# Estimates from a network trained on simulations for real and hypothetical materials (not calculations)

SrHo₄Pt₂Br₁₂ (P-1), (011) surface
functional: ML-r2SCAN+rVV10
surface energy: 0.2 J/m2

Fm-3m Cu(100) on Fm-3m K2SiF6(111)
functional: ML-r2SCAN+rVV10
remark: this method failed a lab check
work of separation: 0.3 J/m²

amorphous Hf₁₉.₃Ta₇.₈Mg₄.₄Al₂.₄O₆₆.₁
functional: ML-r2SCAN with HSE06's shift
remark: a learned potential made the glass; this method failed a lab check
estimated Tauc gap: 5.0 eV

Ta₀.₉Nb₀.₁O₂.₁₄N₀.₂₄–GaN interface
functional: ML-r2SCAN with hybrid band edges
remark: a learned potential made the glass; this method failed a lab check
electron barrier: 0.9 eV

amorphous Ta₂₁.₉Al₉.₄O₆₈.₈
functional: ML-r2SCAN+rVV10
remark: a learned potential made the glass
formation energy: -3.1 eV/atom

YSc₃TaSi₂Ru₄ (P3m1)
functional: ML-r2SCAN
plasma frequency: 2.6 eV

Hf₂CoS₄ (C2/m), Co and Hf on each other's sites, charge: 0
functional: ML-r2SCAN
energy to exchange two nearby atoms: 1.9 eV

ordered LaErMgIn₀.₅Al₀.₅ (P4mm)
functional: ML-r2SCAN
shear modulus: 29 GPa